Estimated by a model fitted to DFT

compound	symmetry	system	method	result
beta-Ga<sub>2</sub>O<sub>3</sub>	C2/m	complex of Al substituting for Ga and B substituting for Ga (AlGa–BGa)	ML-estimated HSE06	binding energy of the complex (isolated defects minus complex) for Fermi level at the host's own trapped hole's level 0.04 eV
monoclinic HfO2	P21/c	Ba on Hf's site next to Cu on Hf's site	estimated HSE06	binding energy of the complex (isolated defects minus complex) for Ba<sub>Hf</sub><sup>-1</sup> + Cu<sub>Hf</sub><sup>-1</sup> → (Ba<sub>Hf</sub>-Cu<sub>Hf</sub>)<sup>-2</sup> 1.69 eV
rhombohedral LaAlO<sub>3</sub>	-	complex of Sr substituting for La and a C interstitial defect (Sr<sub>La</sub>–C<sub>i</sub>)	ML-estimated HSE06	binding energy of the complex (isolated defects minus complex) for Sr<sub>La</sub><sup>-1</sup> + C<sub>i</sub><sup>+1</sup> → (Sr<sub>La</sub>-C<sub>i</sub>)<sup>0</sup> 0.38 eV
4H-SiC	-	complex of P substituting for Si and Sc substituting for C (PSi–ScC)	ML-estimated HSE06	binding energy of the complex (isolated defects minus complex) for P<sub>Si</sub><sup>+1</sup> + Sc<sub>C</sub><sup>-1</sup> → (P<sub>Si</sub>-Sc<sub>C</sub>)<sup>0</sup> 1.49 eV
wurtzite GaN	P6<sub>3</sub>mc	complex of C substituting for N and Ta substituting for Ga (CN–TaGa)	ML-predicted HSE06	binding energy of the complex (isolated defects minus complex) for C<sub>N</sub><sup>-1</sup> + Ta<sub>Ga</sub><sup>+2</sup> → (C<sub>N</sub>-Ta<sub>Ga</sub>)<sup>+1</sup> 1.41 eV
tetragonal SrTiO<sub>3</sub>	I4/mcm	complex of Ta substituting for Sr and a H interstitial defect (Ta<sub>Sr</sub>–H<sub>i</sub>)	ML-predicted HSE06	binding energy of the complex (isolated defects minus complex) for Ta<sub>Sr</sub><sup>+2</sup> + H<sub>i</sub><sup>+1</sup> → (Ta<sub>Sr</sub>-H<sub>i</sub>)<sup>+3</sup> 0.16 eV
cubic Y<sub>2</sub>O<sub>3</sub>	-	complex of Ge substituting for Y and a Mn interstitial defect (Ge<sub>Y</sub>–Mn<sub>i</sub>)	estimated HSE06	binding energy of the complex (isolated defects minus complex) for Ge<sub>Y</sub><sup>-1</sup> + Mn<sub>i</sub><sup>-1</sup> → (Ge<sub>Y</sub>-Mn<sub>i</sub>)<sup>-2</sup> 1.34 eV
cubic Sc<sub>2</sub>O<sub>3</sub>	-	complex of Fe substituting for Sc and Sr substituting for Sc (FeSc–SrSc)	ML-estimated HSE06	binding energy of the complex (isolated defects minus complex) for neutral pair from neutral constituents 0.88 eV